- crystalline Ta3TiN4 on amorphous ZrO2: ML-DFT-r2SCAN (remark: a learned potential made the glass; this method failed a lab check) effective work function 3.97 eV
- amorphous SiAlO$_{x}$N$_{y}$ (Si:Al = 84:16, O:N = 63:37): ML-r2SCAN+rVV10 (remark: a learned potential made the glass) formation energy -2.19 eV/atom